README: all listed values are machine-learned estimates of what the stated method would give and should not be cited as calculations or measurements. Some random noise has been added.

Estimated work of adhesion (energy per area to part the interface into relaxed surfaces, leaving the impurity where the energy is lower) for the Cu(001)/SnO2(110) stack with sulfur at a coverage of 0.92 ML between the layers (remark: not checked against measurements) (estimated DFT-r2SCAN): 0.5 J/m2.
Estimated DFT-HSE06 | a single titanium interstitial added to a vacancy decorated with two Sn on adjacent substitutional sites in Ge (germanium) | incremental binding energy (separate cluster and interstitial minus the combined complex, all neutral) | about 2.8 eV
Applied to Mo(110) on V-ended V3Si(001) with fluorine at a dose of 8.0e14 cm^-2 trapped beneath the film (remark: not checked against measurements), estimated DFT-r2SCAN gives the relaxed separation work as 1.2 J/m2.
If you need the association energy (neutral defects, energy released on pairing) for the hydrogen-vacancy pair (H_{i}–V_{S}) in 2H-tungsten disulfide, estimated DFT-HSE06 gives 2.4 eV.
Modelling the manganese interstitial attached to a cluster of four P substituted next to a vacancy in diamond cubic Si with estimated DFT-HSE06, one finds that the interstitial trapping energy (energy before capture minus energy after, neutral charge states throughout) is 2.43 eV.
Question: For the defect in α-germanium made by adding an interstitial tungsten atom to a vacancy whose nearest neighbours include four As, what is the capture energy (drop in energy on adding one neutral interstitial to the neutral cluster) in estimated DFT-HSE06? Answer: 2.1 eV.
